PbTi0.25Zr0.75O3/Ag0.5K0.5TaO3 heterojunction, coherently strained to (001)-oriented Sr0.5Pb0.5Zr0.5Ti0.5O3; an ML model of a dielectric-dependent hybrid with spin–orbit coupling (remark: this method failed a lab check); conduction band discontinuity ΔEc (positive if higher in the second layer) -0.32 eV
ZnO–SiO2–SnO2 glass (60 mol% ZnO, 26 mol% SiO2, 14 mol% SnO2); ML-r2SCAN+rVV10 (remark: a learned potential made the glass); ΔEf -2.05 eV/atom
LiRh3F6 (P21/c); ML-r2SCAN+rVV10; average electron effective mass 6.0 m0
Ta2Ti3Nb5Fe10(100) surface (P4/mmm); ML-r2SCAN meta-GGA; E_vac − EF 4.28 eV
Pmmn Cu3Al(001) on Fd-3m ZnAl2O4(100); ML-r2SCAN+rVV10 with HSE06 band edges (remark: this method failed a lab check); n-type Schottky barrier height 2.31 eV
Zr0.56Si0.44O1.5N0.33 glass; ML-r2SCAN with HSE06's shift (remark: a learned potential made the glass; this method failed a lab check); predicted Tauc-plot optical bandgap 4.15 eV
Pd8Au2Ga (P-1); ML-r2SCAN meta-GGA; ωp 3.96 eV
Mg2CdZn2S5(100) surface (P1); ML-RPBE; RPBE-calculated hydrogen adsorption energy ΔE_H* 1.66 eV
HfTi4C4N (R-3m), V_N migration, path: the easiest; ML-r2SCAN on a learned potential's paths; migration energy ΔEm 4.62 eV
CaMnFe6AsO14 (Pm); ML-r2SCAN+U; average electron effective mass 2.9 m0
Ga19As47Sb21S13 glass (at.%); an ML model of a learned potential; density ρ 4.97 g/cm^3
Ga16As9P6N (P21); ML-r2SCAN meta-GGA; formation energy -0.43 eV/atom
NaCoO2 (P4/nmm), temperature: 300 K; ML-r2SCAN+U; lattice contribution to thermal conductivity in the isotopically pure limit 12.0 W m⁻¹ K⁻¹
Rh alloyed with S (T = 800 K); ML-r2SCAN meta-GGA; grain-boundary segregation free energy ΔG_seg -1.53 eV
P63/mmc Mg(10-10) on P42/mnm FeGa3(101), fit 2; ML-r2SCAN+rVV10 (remark: this method failed a lab check); work per unit area to separate the interface into two free surfaces 1.96 J/m2
glassy Ba79Ge3P18 (at.%); ML-r2SCAN+rVV10 (remark: a learned potential made the glass); elastic modulus (E) 18.1 GPa